formula; symmetry; case; functional; remark; result
junction between In0.25Ga0.75As0.125Sb0.875 and In0.25Al0.75As on a (001) GaSb substrate; -; -; ML-HSE06 + SOC; this method failed a lab check; conduction band offset ΔE_c (positive if lower in the first layer) 0.21 eV
monoclinic InZn; C2/m; -; ML-r²SCAN; -; formation enthalpy 0.06 eV atom⁻¹
orthorhombic Cu5Rh6Ti; Cmmm; -; ML-r²SCAN; -; shear modulus of elasticity 74 GPa
MgPd/a-ZrO2 interface; -; -; ML-r²SCAN; "a learned potential made the glass; this method failed a lab check"; effective work function of the metal on the dielectric 3.77 eV
rhombohedral AlCuCaBa; R3m; -; ML-r2SCAN+rVV10; -; bulk modulus K 19.8 GPa
orthorhombic SnRu2La; Pma2; (010) slab; ML-r²SCAN; -; electron work function 2.75 eV
Ta2WO7; P-4m2; -; ML-r²SCAN; -; shear modulus of elasticity 99 GPa
Li23CuSn8O32; Cm; -; ML-HSE06; -; predicted bandgap energy 2.46 eV